{"formula": "AlGaSb2 (110) covered by V3Sn", "xc": "ML-DFT-r2SCAN", "interface energy [J m-2]": 0.91}
{"formula": "NbSn2 on Ge(111)", "xc": "ML-DFT-r2SCAN", "interface energy [J m-2]": 0.84}
{"formula": "AlGaAs2 (001) covered by VH2", "xc": "ML-DFT-r2SCAN", "interface energy [J m-2]": 1.17}
{"formula": "c-BN (110) covered by AuIn2", "xc": "ML-DFT-r2SCAN", "interface energy [J m-2]": 3.63}
{"formula": "ZnS (001) covered by CuGa2", "xc": "ML-DFT-r2SCAN", "interface energy [J m-2]": 0.63}
{"formula": "AlGaN2 (000-1) covered by Fe3Ge", "xc": "ML-DFT-r2SCAN", "interface energy [J m-2]": 2.66}
{"formula": "ZnO (000-1) covered by LuSi", "xc": "ML-DFT-r2SCAN", "interface energy [J m-2]": -5.40}
{"formula": "SiGe (100) covered by Mo3Si", "xc": "ML-DFT-r2SCAN", "interface energy [J m-2]": 1.48}
{"formula": "CdS (0001) covered by Ti2Pd3", "xc": "ML-DFT-r2SCAN", "interface energy [J m-2]": -0.13}
{"formula": "6H-SiC (0001) covered by Pd2B", "xc": "ML-DFT-r2SCAN", "interface energy [J m-2]": 1.31}
{"formula": "4H-SiC (000-1) covered by Re2P", "xc": "ML-DFT-r2SCAN", "interface energy [J m-2]": 1.93}
{"formula": "Nb3Te on ZnSe(001)", "xc": "ML-DFT-r2SCAN", "interface energy [J m-2]": 0.43}
{"formula": "AlGaSb2 (110) covered by LaCu2", "xc": "ML-DFT-r2SCAN", "interface energy [J m-2]": -0.86}
{"formula": "CdSe (0001) covered by HfN", "xc": "ML-DFT-r2SCAN", "interface energy [J m-2]": 0.49}
{"formula": "CdS (0001) covered by Mo5Si3", "xc": "ML-DFT-r2SCAN", "interface energy [J m-2]": 1.26}
{"formula": "NbB2 on AlN(000-1)", "xc": "ML-DFT-r2SCAN", "interface energy [J m-2]": 1.79}
{"formula": "GaAs (110) covered by Ti5Si3", "xc": "ML-DFT-r2SCAN", "interface energy [J m-2]": 0.70}
{"formula": "ZnO (10-10) covered by PdSn4", "xc": "ML-DFT-r2SCAN", "interface energy [J m-2]": 0.83}
{"formula": "GaSb (100) covered by ErPt2", "xc": "ML-DFT-r2SCAN", "interface energy [J m-2]": 0.41}
{"formula": "Ga2AsP (001) covered by YSb", "xc": "ML-DFT-r2SCAN", "interface energy [J m-2]": 0.36}
{"formula": "AlGaSb2 (001) covered by Dy", "xc": "ML-DFT-r2SCAN", "interface energy [J m-2]": -2.32}
{"formula": "InGaP2 (110) covered by HfIr3", "xc": "ML-DFT-r2SCAN", "interface energy [J m-2]": 0.41}
{"formula": "α-Ga2O3 (0001) covered by YS", "xc": "ML-DFT-r2SCAN", "interface energy [J m-2]": -3.35}
{"formula": "V3Pt on Si(001)", "xc": "ML-DFT-r2SCAN", "interface energy [J m-2]": 0.73}